# ML estimates

compound, symmetry, system, method, remark, result
Er2Se4O11, "C2/c, #15", -, ML-r²SCAN, -, "isotopically pure average lattice thermal conductivity at 300 K (r2SCAN, BTE) 2.15 W/m-K"
PbIn2ThTe4, "P2/m, #10", -, ML-HSE06, -, estimated band-gap energy 0.46 eV
Pb(001)/CdF2(110), -, -, ML-r2SCAN+rVV10 with HSE06 band edges, -, φBn 0.54 eV
Sc2Zn4SnTe7S, P2/m, -, ML-r²SCAN, -, E_f -0.83 eV atom⁻¹
NaAc3Pt2O9, "P-3m1, #164", -, ML-r2SCAN+U, -, average electron effective mass 0.89 mₑ
Zn4Ta2O9, "P-3c1, #165", "O vacancy migration, ion charge: -2, path: the easiest", ML-HSE06 on a learned potential's paths, -, migration energy 0.96 eV
film of PdSn on SiGe(100), -, -, ML-r²SCAN, -, interface energy per unit area 0.76 J m⁻²
PdSe2(001) on ThOSe(001), -, -, ML-r2SCAN+rVV10, this method failed a lab check, separation work 0.41 J m⁻²
BaAsO3F, "P2_1/c, #14", -, ML-r²SCAN, -, static dielectric constant ε0 8.9
Li3Pd4Y11, "Amm2, #38", -, ML-r²SCAN, -, electrical resistivity at 300 K 171 μΩ-cm
"amorphous tungsten-tellurium-selenium (27 at.% W, 65 at.% Te and 8 at.% Se)", -, -, ML-r2SCAN+rVV10, a learned potential made the glass, formation energy -0.10 eV atom⁻¹
La2Mg, "P6_3/mmc, #194", (10-12)-oriented surface, ML-PBEsol, -, WF 3.08 eV